Approximate values from a learned model for materials that may not exist (not calculations):

We ran ML-r2SCAN on monoclinic C8H5F3O2 [P2_1/c, monoclinic] (remark: without LO-TO splitting) and found that its top zone-centre optical mode is 3072 1/cm.